Machine-learning estimates, not calculations

A phosphorus atom occupying an oxygen site next to a sodium atom at an interstitial site in monoclinic HfO2 in P21/c was studied in ML-HSE06, where its association energy for P_O(+5) + Na_i(+1) → P_O–Na_i(+6) equals -0.69 eV.
Within estimated r2SCAN, Zr_Si with a neighbouring V_Si in the +4 charge state in SiC (4H) is found to have an energy barrier for diffusion (excluding formation) of 4.07 eV.